- In₀.₁₈₇₅Ga₀.₈₁₂₅As₀.₆₂₅Sb₀.₃₇₅/GaAs₁₋ₓPₓ (x = 0.1875) heterojunction (substrate: GaAs(001)): ML-HSE06 + SOC (remark: this method failed a lab check) hole barrier from the first layer into the second 0.69 eV
- Si₁₋ₓGeₓ (x = 0.03125)/Si₁₋ₓGeₓ (x = 0.6875) heterojunction (substrate: Si₀.₅Ge₀.₅(001)): ML-HSE06 + SOC (remark: this method failed a lab check) hole barrier from the first layer into the second -0.44 eV
- In0.6875Al0.3125As0.875P0.125/Hg0.6875Mg0.3125S on Hg0.375Cd0.625S(001): ML-HSE06 + SOC (remark: this method failed a lab check) hole barrier from the first layer into the second 0.81 eV
- InSb/AlₓGa₁₋ₓSb (x = 0.3125) heterojunction (substrate: In₀.₇₅Al₀.₂₅P(110)): ML-HSE06 + SOC (remark: this method failed a lab check) hole barrier from the first layer into the second 0.48 eV
- Si₁₋ₓGeₓ (x = 0.71875)/Ge heterojunction (substrate: Si₀.₂₅Ge₀.₆₅₆₂₅Sn₀.₀₉₃₇₅(110)): ML-HSE06 + SOC (remark: this method failed a lab check) hole barrier from the first layer into the second -0.16 eV
- Hg0.625Mg0.375Te/Hg0.4375Cd0.5625Te on CdTe(001): ML-HSE06 + SOC (remark: this method failed a lab check) hole barrier from the first layer into the second -0.13 eV
- In0.0625Ga0.9375As0.6875Sb0.3125/InAs0.125P0.875 on InP(001): ML-HSE06 + SOC (remark: this method failed a lab check) hole barrier from the first layer into the second 0.67 eV
- GaAs/In₀.₀₆₂₅Al₀.₄₃₇₅Ga₀.₅As₀.₈₁₂₅P₀.₁₈₇₅ heterojunction (substrate: GaAs(110)): ML-HSE06 + SOC (remark: this method failed a lab check) hole barrier from the first layer into the second 0.31 eV